Machine-learning estimates, not calculations

Pm-3m CsAu(110) on Pnma GeS(001) | ML-r²SCAN+rVV10 | work of separation (WoS): 0.62 J m⁻²
SrBi₂O₄(100)/Sc₂Te₃(001) interface | ML-r²SCAN+rVV10 | work of separation (WoS): 0.69 J m⁻²
tetragonal MoO₂(101)/TiAl₃(101) interface | ML-r²SCAN+rVV10 | work of separation (WoS): 3.41 J m⁻²
MoP(101̄1)/PbS(111) interface | ML-r²SCAN+rVV10 (remark: this method failed a lab check: work of separation) | work of separation (WoS): 1.02 J m⁻²
Cu(111)/HfSi(001) interface | ML-r²SCAN+rVV10 | work of separation (WoS): 2.86 J m⁻²
Ru(101̄0)/BiTi₈O₇(010) interface | ML-r²SCAN+rVV10 | work of separation (WoS): 3.67 J m⁻²
Pm-3m NbRh3(100) on Pnnm FeAs2(101) | ML-r²SCAN+rVV10 (remark: this method failed a lab check: work of separation) | work of separation (WoS): 3.68 J m⁻²
Pt₅Se₄(001)/Au(100) interface | ML-r²SCAN+rVV10 | work of separation (WoS): 1.47 J m⁻²
CuAu(101) on MoN(10−10) (δ-MoN structure) | ML-r²SCAN+rVV10 (remark: this method has passed no lab check, and failed one on pairs that react) | interfacial cleavage energy: 2.17 J m⁻²
Ni₃B(010)/Cr₃C(001) interface | ML-r²SCAN+rVV10 | work of separation (WoS): 5.49 J m⁻²
SbI₃(0001)/CaCd₂P₂(0001) interface | ML-r²SCAN+rVV10 | work of separation (WoS): 0.44 J m⁻²
CaPtF₆(011̄2)/MgCN₂(011̄2) interface | ML-r²SCAN+rVV10 | work of separation (WoS): 0.57 J m⁻²
RuAs₂(010)/BeO(101̄0) interface | ML-r²SCAN+rVV10 | work of separation (WoS): 0.4 J m⁻²
Zr₅Ge₃(101̄0)/HgCdTe₂(100) [zincblende (110)] interface | ML-r²SCAN+rVV10 (remark: this method failed a lab check: work of separation) | work of separation (WoS): 2.27 J m⁻²
Ac(111)/Rb₂PtCl₆(110) interface | ML-r²SCAN+rVV10 (remark: this method failed a lab check: work of separation) | work of separation (WoS): 2.34 J m⁻²
NbPd₃(001)/Co₂AlSi₂(0001) interface | ML-r²SCAN+rVV10 | work of separation (WoS): 4.04 J m⁻²
Ti₃O(101̄0)/SiO₂(001) (P4₁2₁2) interface | ML-r²SCAN+rVV10 (remark: this method failed a lab check: work of separation) | work of separation (WoS): 3.4 J m⁻²
Pm-3m VTc(111) on Fm-3m LaN(100) | ML-r²SCAN+rVV10 (remark: this method failed a lab check: work of separation) | work of separation (WoS): 2.77 J m⁻²
LaH₂(110)/monoclinic Ga₂O₃(100) interface | ML-r²SCAN+rVV10 (remark: this method failed a lab check: work of separation) | work of separation (WoS): 1.13 J m⁻²
Pm-3m RuAl(110) on Fm-3m MgO(100) | ML-r²SCAN+rVV10 (remark: this method failed a lab check: work of separation) | work of separation (WoS): 1.11 J m⁻²
YB₁₂(111)/NiAl(111) interface | ML-r²SCAN+rVV10 | work of separation (WoS): 4.16 J m⁻²
Immm Sr2PdO3(001) on P63/mmc SrIn2P2(0001) | ML-r²SCAN+rVV10 | work of separation (WoS): 0.94 J m⁻²
CuAu(110)/hexagonal Co(101̄0) interface | ML-r²SCAN+rVV10 | work of separation (WoS): 3.12 J m⁻²
Pm-3m YZn(100) on Pbam Y4C5(110) | ML-r²SCAN+rVV10 | work of separation (WoS): 2.29 J m⁻²
ScSb(100)/SrMg₂Bi₂(0001) interface | ML-r²SCAN+rVV10 (remark: this method failed a lab check: work of separation) | work of separation (WoS): 0.85 J m⁻²
V₅Si₃(110)/AuSn₄(010) interface | ML-r²SCAN+rVV10 | work of separation (WoS): 2.45 J m⁻²
ZrTe₂(0001)/Ga₂AsP(100) [zincblende (110)] interface | ML-r²SCAN+rVV10 (remark: this method failed a lab check: work of separation) | work of separation (WoS): 0.25 J m⁻²
Ni(001) on a MoSi₂(110) (molybdenum disilicide type) substrate | ML-r²SCAN+rVV10 (remark: this method has passed no lab check, and failed one on pairs that react) | interfacial cleavage energy: 4.57 J m⁻²
PtSe₂(0001)/CuBr(110) interface | ML-r²SCAN+rVV10 (remark: this method failed a lab check: work of separation) | work of separation (WoS): 0.23 J m⁻²
P4/mmm MnAl(001) on P-4m2 Si3Ge(110) [diamond structure (100)] | ML-r²SCAN+rVV10 (remark: this method failed a lab check: work of separation) | work of separation (WoS): 3.2 J m⁻²
W₅Si₃(101)/SrCaGe(001) interface | ML-r²SCAN+rVV10 (remark: this method failed a lab check: work of separation) | work of separation (WoS): 2.04 J m⁻²
Ru(0001) on Pb-ended PbTiO3(100) (tetragonal perovskite structure) | ML-r²SCAN+rVV10 (remark: this method failed a lab check: a work of adhesion's change between two substrates) | interfacial cleavage energy: 1.13 J m⁻²